These calculated values have been blurred a little, so none is exact.

Question: For BiTeCl on WTe2 (remark: unreliable, as it has next to no gap; this method failed a lab check: barrier for holes), what is the VBO (bottom layer − the top layer) in approximate r2SCAN+rVV10 with HSE06 band edges? Answer: about 2.66 eV.
Approximate r2SCAN+rVV10 with HSE06 band edges predicts the VBO (bottom layer − the top layer) for monolayer HfS2 stacked on monolayer MoSSe (remark: this method failed a lab check: barrier for holes) to be 1.3 eV.
Next is monolayer ZnPS3 stacked on monolayer WSe2 (remark: this method failed a lab check: barrier for holes), where approximate r2SCAN+rVV10 with HSE06 band edges puts the VBO (bottom layer − the top layer) at 1.5 eV.
[approximate r2SCAN+rVV10 with HSE06 band edges] The VBO (bottom layer − the top layer) for monolayer InSe stacked on monolayer PdSe2 (remark: this method failed a lab check: barrier for holes) is about 0.2 eV.
For Mo0.25W0.75Te2 on MoTeS (remark: unreliable, as it has next to no gap; this method failed a lab check: barrier for holes), approximate r2SCAN+rVV10 with HSE06 band edges gives the VBO (bottom layer − the top layer) as about -1.86 eV.
